About these data: all values are estimated by a machine-learned model of the named method and are neither calculated nor measured. Some random noise has been added.

The ML-DFT-HSE06 number for the Eb for neutral pair from neutral constituents (positive means attraction) of F on O's site next to Ru on In's site in bixbyite In2O3 (Ia-3) is 0.2 eV.
ML-DFT-HSE06 binding energy (positive if they attract) (between neutral defects) for the arsenic-iron pair (As_O–Fe_i) in bromellite (BeO): 5.6 eV.
For a system consisting of a Mg dopant on a Si site paired with a Be dopant on a Si site in 4H-silicon carbide (P63mc, #186), the ML-DFT-HSE06 pairing energy (energy released on pairing) for neutral defects is 0.6 eV.
For the Bi–Cr complex (Bi_La–Cr_La) in hexagonal La2O3 (P-3m1), we find the ML-DFT-HSE06 binding energy (positive if they attract) (between neutral defects) to be 0.06 eV.
System: the palladium-phosphorus pair (Pd_{W}–P_{Se}) in 2H-WSe₂; functional: ML-DFT-HSE06; binding energy (positive if they attract) (between neutral defects): 0.40 eV.
ML-DFT-HSE06 | WS2 monolayer containing the Na_W substitutional defect and Fe occupying one W site as nearest neighbours (remark: all defects neutral) | defect-pair binding energy | 1.3 eV
Here the pair binding energy (neutral charge states, negative if unbound) for substitutional As on the S site and one C atom adsorbed on the sheet in adjacent positions in the WS2 monolayer lattice is given by ML-DFT-HSE06 as 0.4 eV.
ML-DFT-HSE06 | the Ru-Mo pair (Ru$_{i}$–Mo$_{i}$) in ceria (CeO$_{2}$) | E$_{b}$ (neutral defects, energy cost of separating the pair) | 0.67 eV
As for the bromine-palladium pair (Br_N–Pd_Si) in β-Si₃N₄ (P6₃/m, #176), the pairing energy for neutral pair from neutral constituents (positive = bound) with ML-DFT-HSE06 comes out at 7.83 eV.
For the E_bind (energy released on pairing) for neutral defects for a silver–cadmium defect pair (Ag_{Si}–Cd_{Si}) in beta-trisilicon tetranitride, the ML-DFT-HSE06 value is about 1.0 eV.
When the complex formed by In substituting for W and Pt in an interstitial position in 2H-tungsten diselenide (P6_3/mmc, No. 194) is treated with ML-DFT-HSE06, the binding energy Eb (neutral pair from neutral constituents, positive if bound) is 1.8 eV.
Turning to P on Zn's site next to interstitial Pd in zinc-blende ZnSe (F-43m), the ML-DFT-HSE06 E_bind (positive means attraction) for neutral defects amounts to about 2.2 eV.
Note on B on Hf's site next to S on O's site in HfSiO4 (I41/amd): pairing energy (neutral defects, energy released on pairing) with ML-DFT-HSE06 is 1.95 eV.
In the case of Al on W's site next to O on Se's site in 2H-WSe2 (P63/mmc), the complex binding energy (neutral pair from neutral constituents, positive = bound) from ML-DFT-HSE06 is 0.42 eV.
